Estimated by a model fitted to DFT

{"compound": "diamond-cubic Si", "system": "diffusion of interstitial iron, 3+ charge state", "method": "ML-predicted DFT-r2SCAN", "migration barrier [eV]": 0.87}
{"compound": "diamond (C)", "system": "hydrogen-phosphorus pair (H(i)–P(C))", "method": "surrogate DFT-HSE06", "remark": "shallow levels aren't counted", "(+2/+1) double donor level above the valence band [eV]": 0.53}
{"compound": "polar orthorhombic HfO2", "system": "diffusion of the As(O)-V(O) complex, 1+ charge state", "method": "surrogate DFT-HSE06", "migration barrier [eV]": 2.22}
{"compound": "wurtzite BeO", "space_group": "P63mc", "system": "vacancy of Be next to interstitial K", "method": "ML-predicted DFT-HSE06", "binding energy for V(Be)[-2] + K(i)[+1] ⇌ (V(Be)-K(i))[-1] (positive means attraction) [eV]": 3}